Estimated by a model fitted to DFT

Within estimated HSE06, B on Si's site next to Ni on C's site in 4H-SiC is found to have a binding energy evaluated at the valence band's top of 2.36 eV.